Estimates for ideal, clean interfaces

formula; functional; remark; W_sep [J m⁻²]
YAg(110) (Pm3̄m) deposited on Zr₉S₂(101) (I4₁/amd); ML-predicted r²SCAN+rVV10; -; 2.4
InTaO₄(010) (wolframite type) with a Pd(111) overlayer; ML-predicted r²SCAN+rVV10; this method failed a lab check: a work of adhesion's change between two substrates; 1.4